ML estimates for materials that may not exist (not first-principles results):

1. FrBiCdCl<sub>6</sub> (P312): ML-r²SCAN+rVV10 shifted to the HSE06 gap absorption threshold for vertical transitions at α = 1 μm⁻¹ 4.98 eV
2. Ca<sub>4</sub>CdAsSe<sub>2</sub> (P2/m): ML-r²SCAN+rVV10 solar-weighted absorptance of an optically thick sample 69.4 %
3. La<sub>2</sub>Ni<sub>4</sub>Na<sub>3</sub>As (P4mm): ML-r²SCAN maximum plasma frequency 2.74 eV
4. Hf3Li2Zn3 (P-62m): ML-r²SCAN spectral reflectance R(λ) at 550 nm 59.0 %
5. Li<sub>2</sub>HgVSe<sub>3</sub>S (Cm): ML-r²SCAN F<sub>vib</sub>(100 K) 28.6 meV atom⁻¹
6. RbBeAsO<sub>4</sub> (Pna2<sub>1</sub>): ML-r²SCAN polaron effective mass m*<sub>p</sub> (electron) 0.99 m₀
7. Th<sub>5</sub>Al<sub>3</sub>P (P6<sub>3</sub>/mcm): ML-r²SCAN product of electrical resistivity ρ and carrier mean free path λ 25.0 ×10⁻¹⁶ Ω m²
8. I4<sub>1</sub>md NbAs (101) on a 6H SiC (0001)B substrate, lattice match 2: ML-r²SCAN+rVV10 interface dipole -0.37 eV
9. Hg<sub>2</sub>Ti<sub>3</sub>O<sub>8</sub> (P6<sub>3</sub>mc): ML-HSE predicted smallest direct band-gap energy E<sub>g</sub>,dir 3.17 eV
10. CoY<sub>4</sub>Ag<sub>5</sub> (P4/mmm): ML-r²SCAN spectral reflectance R(λ) at 650 nm 55.0 %
11. K<sub>4</sub>PaPu<sub>3</sub>S<sub>8</sub> (R-3m): ML-r²SCAN+rVV10 degree of transport spin polarisation 100 %
12. ZnIn<sub>2</sub>SiAs<sub>4</sub> (I-42m): ML-r²SCAN+rVV10 and r²SCAN m* (hole polaron) 0.288 m₀